Machine-learning estimates (not first-principles results)

Ce₂NaO₆Ta [P2₁/c] / ML-r2SCAN+U shifted to the HSE06 gap / ideal solar conversion efficiency of a 0.5 micron thick PV cell without phonon-assisted absorption: 0.4 %
Ga₈La₈Mg₃Sr [I4/mmm] / ML-r²SCAN / interband ε_2 at 1.25 eV: 35.1
Pnma CoB(210) deposited on Fm3̄m Mg₂Sn(111) / ML-r2SCAN+rVV10 / interface dipole: 2.25 eV
C₃SrTi₂ [Pnma], neutral vacant carbon site / ML-r²SCAN / vacancy-induced change in total magnetic moment: 0.002 Bohr magnetons
CdHf2Pt [Pnma] / ML-r²SCAN / ρ_calc: 13.7 g/cm³
As₂MnRh [P3̄m1] / ML-r²SCAN / root mean square (RMS) electron velocity on the Fermi surface: 6.37 ×10⁵ m/s
Os2NbGa [P4/mmm] / ML-r2SCAN+rVV10 / cohesive energy E_c: 6.90 eV atom⁻¹
CBiO3 [P21/c] / ML-r2SCAN shifted to the HSE06 gap / static electronic birefringence: 0.181
CaGaZn₃ [Cmcm] / ML-r²SCAN / free-carrier plasma energy without interband screening: 5.49 eV
B₄LaW₄ [P4₂/n] / ML-r²SCAN / solar absorptance α_s (opaque): 45.7 %
BaCo₂Pd₂Zn [P4₂/mmc] / ML-r²SCAN / DOS(E_F): 0.453 per eV per atom
FNa₃O₉Si₃Sn [C2/m] / ML-r²SCAN / shear-wave speed c_s: 3.32 km/s